Predictions of a model fitted to DFT for real and hypothetical materials (not first-principles results)

ML-r2SCAN+rVV10 gives Re5Ca (space group R32) an incompressibility of 235 GPa.

ML-r2SCAN+rVV10 gives K₃AlS₂ (space group P31m, trigonal) an incompressibility of 14 GPa.